Machine-learning estimates, not calculations

At the ML-predicted r²SCAN level, Pt interstitial migration in tetragonal ZrO<sub>2</sub> (q=0) shows a migration barrier of 1.44 eV.
According to estimated HSE06, the C–H complex (C<sub>O</sub>–H<sub>i</sub>) in zircon (ZrSiO<sub>4</sub>) (remark: shallow levels aren't counted) has an E(+3/+1) - E<sub>VBM</sub> of 2.41 eV.
At the ML-predicted HSE06 level, the S–Co complex (S<sub>O</sub>–Co<sub>i</sub>) in rutile SnO<sub>2</sub> shows a binding energy of the complex for Fermi energy at the valence band edge (energy cost of separating the pair) of -3.31 eV.
According to estimated HSE06, S on As's site next to W on Ga's site in zinc-blende GaAs (F-43m) has a binding energy of the complex for Fermi energy at the conduction band edge (energy cost of separating the pair) of 0.84 eV.
According to ML-estimated r²SCAN, vacancy-assisted diffusion of substitutional Te on N sites in AlN (q=0) has a migration barrier of 5.2 eV.
At the surrogate HSE06 level, the Au–Co complex (Au<sub>Si</sub>–Co<sub>i</sub>) in Si shows a binding energy of the complex for Au<sub>Si</sub>′ + Co<sub>i</sub><sup>×</sup> ⇌ (Au<sub>Si</sub>-Co<sub>i</sub>)′ (energy cost of separating the pair) of 1.36 eV.
According to estimated HSE06, the Be–F complex (Be<sub>C</sub>–F<sub>i</sub>) in 3C-SiC (No. 216) has a binding energy of the complex for neutral defects (energy cost of separating the pair) of 3.68 eV.
According to estimated HSE06, the Ti–Cr complex (Ti<sub>In</sub>–Cr<sub>i</sub>) in CuAu-I ordered GaInAs<sub>2</sub> (No. 115) (an ordered alloy) has a binding energy of the complex for Ti<sub>In</sub><sup>•</sup> + Cr<sub>i</sub><sup>•</sup> + e⁻ ⇌ (Ti<sub>In</sub>-Cr<sub>i</sub>)<sup>•</sup> (energy cost of separating the pair) of -0.07 eV.